## Zr3AuC (space group #63)
ML-DFT (PBEsol) results
resistivity ρ at 300 K: 56 uOhm cm

## LaHf2Zn4In2 (space group #127)
ML-DFT (r2SCAN) results
resistivity ρ at 300 K: 46.0 uOhm cm

## ReFeP (space group Pnma)
ML-DFT (r2SCAN) results
resistivity ρ at 300 K: 67 uOhm cm

## Zn4Rh7Si6 (space group #194)
ML-DFT (r2SCAN) results
resistivity ρ at 300 K: 36.3 uOhm cm